These calculated values have been blurred a little, so none is exact

monoclinic HfO2, nearest-neighbor pair of a Li interstitial and S in place of one O atom / approximate HSE06 (remark: some electrons of S_O–Li_i(0) may be the host's own; a level of S_O–Li_i may be missing) / binding energy (positive if they attract) (between neutral defects): -0.08 eV
hexagonal GaN, S_N substitutional defect paired with one Li atom in place of a host Ga atom at nearest-neighbour distance / approximate HSE06 / pair binding energy (Li_Ga(-1) + S_N(+1) → Li_Ga–S_N(0)): 1.09 eV